Read every value below as a machine-learned estimate of what the stated method would give, not as a calculation or measurement. Some random noise has been added.

If surrogate HSE is used for a complex of substitutional Ca on the Mo site and a vacancy on the Mo sublattice at nearest-neighbour separation in monolayer MoS2, the resulting neutral-state binding energy is 0.9 eV.
If surrogate HSE is used for a complex of vanadium at an interstitial site and a zinc substitutional on aluminum in theta-aluminum(III) oxide, the resulting pair binding energy (neutral pair from neutral constituents, > 0 is attractive) is 6.6 eV.
Surrogate HSE puts the E_b for neutral defects (isolated defects minus complex) for a P dopant on a S site adjacent to an Ag interstitial (P_S–Agᵢ) in cubic zinc monosulfide at 3.3 eV.
We report the surrogate HSE binding energy (positive if they attract) (between neutral defects) for a Ni–F defect pair (Niᵢ–F_As) in B3 aluminium arsenide as 1.8 eV.
The surrogate HSE result for the binding energy (positive if they attract) (between neutral defects) of interstitial F next to interstitial Ru in 2H-MoS2 (P63/mmc) is 1.8 eV.
The predicted binding energy Eb (positive if bound) for neutral defects for Te incorporated on the O sublattice complexed with F incorporated on the O sublattice in alpha-quartz silica (P3_221, #154), using surrogate HSE, is 0.2 eV.
Density functional theory with surrogate HSE puts the binding energy of the complex (neutral pair from neutral constituents, positive = bound) for the Se–W complex (Se_O–W_i) in theta-Al2O3 at about -0.08 eV.
Based on surrogate HSE, the binding energy (positive if they attract) (between neutral defects) for the Be-Sn pair (BeCe–SnCe) in fluorite CeO2 is estimated at 2.5 eV.
As for the gallium–nitrogen complex (Ga<sub>B</sub>–N<sub>i</sub>) in c-BN, the binding energy (positive if they attract) (between neutral defects) with surrogate HSE comes out at about 0.60 eV.
Going by surrogate HSE, the binding energy (positive if they attract) (between neutral defects) for Mn on W's site next to Ru on W's site in 2H-WSe2 (P63/mmc) should be 0.5 eV.
Density functional theory with surrogate HSE puts the pair binding energy for neutral pair from neutral constituents (> 0 is attractive) for the Zr interstitial paired with Ta incorporated on the B sublattice in zinc-blende AsB at 2.7 eV.
Estimated complex binding energy for neutral defects (> 0 is attractive) for the H(i)–Br(O) pair in alpha-alumina (R-3c) (surrogate HSE): about -0.72 eV.
The surrogate HSE data give the E$_{b}$ (isolated defects minus complex) for neutral pair from neutral constituents for a Ti$_{\mathrm{La}}$-F$_{\mathrm{i}}$ pair in rhombohedral lanthanum aluminum oxide (R$\bar{3}$c) as 6.57 eV.
The surrogate HSE prediction for the binding energy of the complex (positive if bound) for neutral defects of a pair made of a cobalt interstitial defect and oxygen-site carbon in cubic scandium sesquioxide is 4.8 eV.
For reference, the surrogate HSE association energy (neutral pair from neutral constituents, positive means attraction) for As incorporated on the O sublattice next to the Fe interstitial in rhombohedral perovskite LAO is 3.73 eV.
